The (0001) surface of BiGaV2O8 (P-3m1) (from the bulk band edges) was studied in ML-r2SCAN meta-GGA, where its ionization potential equals 6.61 eV.
Within ML-HSE06 hybrid DFT, the (0001) facet of Ni1 O8 Se2 Sn1 (P-3m1) (from the bulk band edges) is found to have an ionization potential of 7.19 eV.
The (100) facet of Cd2 Mg1 Se3 (Imm2) (from the bulk band edges) was studied in ML-r2SCAN+rVV10, where its ionization potential equals 6.23 eV.
The (0001) surface of Cs2HfF6 (P-3m1) (from the bulk band edges) was studied in ML-r2SCAN meta-GGA, where its ionization potential equals 8.39 eV.
Within ML-HSE06 hybrid DFT, the (001) surface of C13H17NO4S (P21) (from the bulk band edges) is found to have an ionization potential of 6.25 eV.
The (001) facet of Cd1 Hg1 S2 (Cm) (from the bulk band edges) was studied in ML-HSE06 hybrid DFT, where its ionization potential equals 6.12 eV.
The (103) facet of Be1 Cu1 Na1 S4 Sn1 (I-4) (from the bulk band edges) was studied in ML-r2SCAN meta-GGA, where its ionization potential equals 5.39 eV.
Within ML-HSE06 hybrid DFT, InSeO4·H2O (111) (C2/c) (from the bulk band edges) is found to have an ionization potential of 8.91 eV.
The (211) surface of KRaGdWO6 (F-43m) (from the bulk band edges) was studied in ML-HSE06 hybrid DFT, where its ionization potential equals 6.23 eV.
The (001) surface of Ba4Ti2O (I4/mmm) (from the bulk band edges) was studied in ML-r2SCAN+rVV10, where its ionization potential equals 2.50 eV.
Within ML-HSE06 hybrid DFT, the (0001) facet of H2 O2 Zn1 (P-3m1) (from the bulk band edges) is found to have an ionization potential of 5.49 eV.
The (01-15) facet of La1 N2 Sc1 (R-3m) (from the bulk band edges) was studied in ML-r2SCAN meta-GGA, where its ionization potential equals 2.61 eV.
The (111) facet of Co1 In2 O6 Ti1 (P2<sub>1</sub>/c) (from the bulk band edges) was studied in ML-r2SCAN+U, where its ionization potential equals 6.39 eV.
The (10-1) facet of Cs2 O8 W1 (P2<sub>1</sub>/c) (from the bulk band edges) was studied in ML-r2SCAN meta-GGA, where its ionization potential equals 5.09 eV.
Within ML-r2SCAN meta-GGA, the (101) surface of PdAlF5 (C2/c) (from the bulk band edges) is found to have an ionization potential of 7.85 eV.
Within ML-r2SCAN+U, the (010) facet of Ag1 Co1 F6 K2 (Immm) (from the bulk band edges) is found to have an ionization potential of 6.00 eV.
Within ML-HSE06 hybrid DFT, the (110) facet of Cs1 Cu3 Er2 S5 (Cmcm) (from the bulk band edges) (remark: 4f levels left out) is found to have an ionization potential of 4.73 eV.
Within ML-r2SCAN+U, the (100) surface of Cu4Mn2O7 (Cmce) (from the bulk band edges) is found to have an ionization potential of 5.53 eV.
Within ML-HSE06 hybrid DFT, the (001) facet of Al1 Ba1 O6 Pr1 Ti1 (P2<sub>1</sub>/m) (from the bulk band edges) (remark: 4f levels left out) is found to have an ionization potential of 6.08 eV.
Within ML-r2SCAN meta-GGA, the (001) facet of Ga1 Hf1 O5 Sc1 (I4/mmm) (from the bulk band edges) is found to have an ionization potential of 7.31 eV.
The (21-1) facet of F8 Pb2 Tc1 (C2/m) (from the bulk band edges) was studied in ML-r2SCAN meta-GGA, where its ionization potential equals 7.10 eV.
The (001) facet of Bi2 La4 O3 Te6 (P4/nmm) (from the bulk band edges) was studied in ML-r2SCAN+rVV10, where its ionization potential equals 5.27 eV.
The (100) facet of Cl6 Fr3 Mn1 (C2/c) (from the bulk band edges) was studied in ML-r2SCAN+U+rVV10, where its ionization potential equals 5.46 eV.
The (111) facet of Li5 O5 Ta1 (C2/c) (from the bulk band edges) was studied in ML-r2SCAN+U, where its ionization potential equals 5.32 eV.
Within ML-r2SCAN meta-GGA, the (100) facet of Cr1 Fe2 O6 (P-1) (from the bulk band edges) is found to have an ionization potential of 7.72 eV.
Within ML-HSE06 hybrid DFT, the (10-10) facet of C1 La2 N2 O2 (P-3m1) (from the bulk band edges) is found to have an ionization potential of 6.08 eV.
The (001) facet of Ni1 O6 W1 Zn2 (P2<sub>1</sub>/c) (from the bulk band edges) was studied in ML-r2SCAN+U, where its ionization potential equals 6.28 eV.
Within ML-r2SCAN+U, the (001) facet of Ge2 Ir3 Nb9 O39 Ti4 (P1) (from the bulk band edges) is found to have an ionization potential of 6.46 eV.
Within ML-r2SCAN+rVV10, the (010) facet of As4 Zn3 (Fdd2) (from the bulk band edges) is found to have an ionization potential of 4.99 eV.
The (100) surface of FeTa2O6 (Imm2) (from the bulk band edges) was studied in ML-HSE06 hybrid DFT, where its ionization potential equals 6.45 eV.
Within ML-HSE06 hybrid DFT, the (110) facet of Li12 Mn5 O17 V3 (Pmm2) (from the bulk band edges) is found to have an ionization potential of 3.46 eV.
Within ML-r2SCAN+rVV10, the (10-11) facet of Cd1 Se4 Zn3 (P6<sub>3</sub>mc) (from the bulk band edges) is found to have an ionization potential of 6.01 eV.